Estimates, from a fitted model

ML-estimated forbidden gap [electron volts]
Ag₂Pd₀.₉₇Sn₀.₀₃O₂ 0.31
Ag1.86Ba2MnO2S1.4Se0.6 1.4
Ca3Al2PN3 2.6
Hg₄Cd₁₂BaGeTe₁₉ 0.9
Be₂Cl₁₂Cs₅Nd 6.7
SnSrAg₂S₄ 1.6
AgGa5Se8 1.9
In₀.₀₄Rb₁.₉₆AgI₃ 3.5
InSnAs₀.₄P₀.₆Se 0.67
Gd₂.₈₃La₁.₁₇Ti₃S₁₂ 1.1
NaHo2SnS7 2.1
Cd₁₂Ge₁₇Au₈O₅₈ 2.8
GaKCO₃F₂ 6.4
CuGdEuO₃ 1.9
Ni₀.₉₁Sn₀.₀₉O 3.6
MgTi2(NO5)2 3.3